La3Ga8Al3 [Immm, no. 71] by ML-r2SCAN meta-GGA -> wavelength of the reflectance dip 518 nm